Estimates, from a fitted model

# ML-estimated E_g [eV]; ML-estimated volume per atom [Å³ per atom]; ML-estimated bulk modulus K [GPa]; ML-estimated characteristic Debye temperature [kelvin]; ML-estimated highest phonon frequency [cm⁻¹]
In₀.₈₈Ga₀.₁₂P | 1.5 25 70 313 343
Li₀.₀₅Ag₀.₉₅Al₃As₂Se₂ | 2.2 23 65 282 422
Ba3Ti2O7 (Ccce) | 3.5 14.8 107 375 743
K₃B₆AsO₁₀ | 5.0 13.2 51 449 1422
CrNb2I2O11 | 2.3 13.6 69 360 924
EuKSiSe₄ | 1.4 28 25.8 170 418
Cd₀.₉₁Pd₀.₀₉S | 2.1 24 60 215 313
Bi₀.₄₂Y₀.₅₈VO₄ | 2.7 13.5 121 379 894